Surrogate-model predictions

Calculations on Pm-3m Pd3Sn(100) on Pm-3n W(100) with surrogate r²SCAN+rVV10 yield a work of separation of 4.84 J/m².